Values estimated by a neural network for real and hypothetical materials:

C3V4 (Cmmm) by ML-DFT-r2SCAN => Drude plasma energy ħΩ_p 3.94 eV
amorphous W79Al12B9 by ML-DFT-r2SCAN (remark: a learned potential made the glass) => ΔE_f 0.28 eV atom⁻¹
Rh5W10O18 (Pmma) by ML-r2SCAN+rVV10 => K_0 231 GPa
F3OV (P-42_1m) by ML-r2SCAN+rVV10 (remark: without LO-TO splitting) => top zone-centre optical mode 1057 cm⁻¹